Formula, Symmetry, Case, Theory, Remark, Result
Fe4Ge2B, R3m, -, ML-r²SCAN, -, formation energy 0.03 eV/atom
Cu3SeO6, Ia-3, -, ML-r2SCAN+U, -, bulk modulus 168 GPa
AgMg(110) on Ti-ended CaTiO3(010) (orthorhombic perovskite structure), -, -, ML-r2SCAN+rVV10, this method failed a lab check, work of separation 1.21 J/m²
BaGeTeO6, P312, Nb on the Te site, ML-HSE06, further charges may be stable, transition level above valence band (+1/0) 0.93 eV
BaLa7Mg5Sb3O24, P1, -, ML-HSE06, -, static dielectric constant 23.5
α-FeSi2/GaN(10-10) Schottky junction, -, -, ML-r²SCAN, -, interface energy 1.71 J/m²
Ta4Nb3CoCu3Si4(10-11) surface, P3, -, ML-r²SCAN, -, work function 4.22 eV
CsPu2O6(221) surface, Fd-3m, -, an ML model of the study of adsorption in HSE06 (starting from r2SCAN's structures), -, adsorption energy of OH by HSE06 1.33 eV